Within ML-r2SCAN, Ga3 Ta1 (space group Cmcm) is found to have a plasma energy of 2.7 eV.
Within ML-r2SCAN, Mg18 Ni3 Pd3 Sr2 (space group P-3m1) is found to have a plasma energy of 4.1 eV.